Estimated by a model fitted to DFT

With surrogate r2SCAN+rVV10, we obtain for the Hf(0001)–Mo2N(100) (anti-anatase type) interface (remark: this method has passed no lab check, and failed one on pairs that react) a work of separation of 4.24 J/m².

With surrogate r2SCAN+rVV10, we obtain for R-3m RbLuS2(0001) on R-3m RbHoSe2(10-14) a work of separation of 0.29 J/m².

With surrogate r2SCAN+rVV10, we obtain for the Os(0001)–Y2Si2O7(110) (thortveitite type) interface (remark: this method failed a lab check: a work of adhesion's change between two substrates) a work of separation of 1.05 J/m².

Calculations on V3Sn(100) (Pm-3n)/LaTe(100) (Fm-3m) with surrogate r2SCAN+rVV10 yield a work of separation of 1.49 J/m².

Calculations on Ta(100) (Im-3m)/Ta2Se3(10-1) (P2_1/m) with surrogate r2SCAN+rVV10 yield a work of separation of 2.31 J/m².

Calculations on Mo2N(001) (I4_1/amd)/Mo(100) (Im-3m) with surrogate r2SCAN+rVV10 yield a work of separation of 4.36 J/m².

With surrogate r2SCAN+rVV10, we obtain for the Pd(001)–Mo2C(101) (ζ-Fe2N type) interface (remark: this method has passed no lab check, and failed one on pairs that react) a work of separation of 4.04 J/m².

With surrogate r2SCAN+rVV10, we obtain for ThRh3(110) (Pm-3m)/MnSb(10-10) (P6_3/mmc) a work of separation of 3.5 J/m².

With surrogate r2SCAN+rVV10, we obtain for Pm-3m HoHg(110) on Fm-3m Al(111) a work of separation of 1.98 J/m².

With surrogate r2SCAN+rVV10, we obtain for SrPd5(0001) (P6/mmm)/Ta(110) (Im-3m) a work of separation of 5.15 J/m².

Calculations on Cmcm NbB(010) on Pnma YScO3(001) with surrogate r2SCAN+rVV10 (remark: this method failed a lab check: work of separation) yield a work of separation of 2.58 J/m².

With surrogate r2SCAN+rVV10, we obtain for VH2(110) (Fm-3m)/Ti(10-11) (P6_3/mmc) a work of separation of 3.87 J/m².

Calculations on ZnS(110) (F-43m)/Li3Sb(110) (Fm-3m) with surrogate r2SCAN+rVV10 yield a work of separation of 0.74 J/m².

With surrogate r2SCAN+rVV10, we obtain for Fm-3m InTe(110) on F-43m CuI(100) (remark: this method failed a lab check: work of separation) a work of separation of 0.56 J/m².

With surrogate r2SCAN+rVV10, we obtain for LaZn5(11-21) (P6/mmm)/MgCu2(100) (Fd-3m) a work of separation of 2.8 J/m².

Calculations on AlTi4N3(0001) (P6_3/mmc)/AgScSe2(10-10) (P-3m1) with surrogate r2SCAN+rVV10 (remark: this method failed a lab check: work of separation) yield a work of separation of 2.9 J/m².

Calculations on Hf(10-11) (P6_3/mmc)/V8N(110) (P4_2/mnm) with surrogate r2SCAN+rVV10 yield a work of separation of 4.13 J/m².

Calculations on TbN(100) (Fm-3m)/Mg3BN3(10-12) (P6_3/mmc) with surrogate r2SCAN+rVV10 yield a work of separation of 1.68 J/m².

With surrogate r2SCAN+rVV10, we obtain for TiAl3(101) (I4/mmm)/GaS(0001) (P6_3/mmc) (remark: this method failed a lab check: work of separation) a work of separation of 0.6 J/m².

Calculations on FeSn(0001) (P6/mmm)/TaB2(0001) (P6/mmm) with surrogate r2SCAN+rVV10 yield a work of separation of 4.75 J/m².

With surrogate r2SCAN+rVV10, we obtain for Sr2GeSe4(010) (Ama2)/SiC(110) (F-43m) a work of separation of 0.91 J/m².

Calculations on P42/mnm MoO2(100) on I41/amd TiO2(101) with surrogate r2SCAN+rVV10 (remark: this method failed a lab check: work of separation) yield a work of separation of 1.33 J/m².

With surrogate r2SCAN+rVV10, we obtain for AgAlSe2(101) (I-42d)/NaMgAs(001) (P4/nmm) a work of separation of 0.47 J/m².

Calculations on PtAl(111) (P2_13)/NdZn(111) (Pm-3m) with surrogate r2SCAN+rVV10 yield a work of separation of 3.31 J/m².

With surrogate r2SCAN+rVV10, we obtain for the Bi(0001)–TiO2(110) (brookite structure) interface (remark: this method failed a lab check: a work of adhesion's change between two substrates) a work of separation of 0.37 J/m².

With surrogate r2SCAN+rVV10, we obtain for IrGe(101) (Pnma)/YSi2(11-20) (P6/mmm) a work of separation of 2.48 J/m².

Calculations on MoTe2(001) (P2_1/m)/InOF(011) (Fddd) with surrogate r2SCAN+rVV10 (remark: this method failed a lab check: work of separation) yield a work of separation of 0.41 J/m².

With surrogate r2SCAN+rVV10, we obtain for Fm-3m Cu(110) on Pm-3m CsHgF3(100) (remark: this method failed a lab check: work of separation) a work of separation of 1.91 J/m².

With surrogate r2SCAN+rVV10, we obtain for TaGe2(10-11) (P6_222)/HfZrO4(001) (P2_1) [ferroelectric hafnia (100)] (remark: this method failed a lab check: work of separation) a work of separation of 1.26 J/m².

Calculations on Y2C(0001) (R-3m)/Er(0001) (P6_3/mmc) with surrogate r2SCAN+rVV10 yield a work of separation of 2.19 J/m².

With surrogate r2SCAN+rVV10, we obtain for LuMg(110) (Pm-3m)/Cd(0001) (P6_3/mmc) a work of separation of 1.86 J/m².

With surrogate r2SCAN+rVV10, we obtain for P63/mmc Cr2AlC(0001) on Fm-3m AcH2(111) a work of separation of 2.2 J/m².